ordered GaSb0.5As0.5 (space group Pmc2_1), neutral vacant As site, As-rich
functional: ML-r²SCAN
formation energy: 3.2 eV

BaSe (space group P3m1), neutral Se vacancy, Se-rich
functional: ML-r²SCAN
formation energy: 4.8 eV

VTaO5 (space group P4_12_12), neutral vacant O site, O-rich
functional: ML-r²SCAN
formation energy: 3.9 eV

HfO2 (space group I4_1/a), neutral vacant O site, O-rich
functional: ML-r²SCAN
formation energy: 6.6 eV

ScTi2O6 (space group P-31m), neutral vacant O site, O-rich
functional: ML-r²SCAN
formation energy: -0.4 eV

Ti4OP (space group I41md), neutral P vacancy, P-rich
functional: ML-r²SCAN
formation energy: 4.4 eV

Ag2GeTeO6 (space group R3), neutral Te vacancy, Te-rich
functional: ML-r²SCAN
formation energy: 8.2 eV

ZnSb2O6 (space group P-31m), neutral vacant Sb site, Sb-rich
functional: ML-r2SCAN+U
formation energy: 11.0 eV

Mg3SbBr3 (space group Pm-3m), neutral vacant Br site, Br-rich
functional: ML-r2SCAN+rVV10
formation energy: 3.8 eV

TaNbInC (space group P-6m2), neutral vacant C site, C-rich
functional: ML-r²SCAN
formation energy: 2.4 eV

KTaO(SeO3)2 (space group P2_1/c), neutral vacant O site, O-rich
functional: ML-r2SCAN+rVV10
formation energy: 2.6 eV

TiGe (space group P2_13), neutral vacant Ti site, Ti-rich
functional: ML-r²SCAN
formation energy: 2.5 eV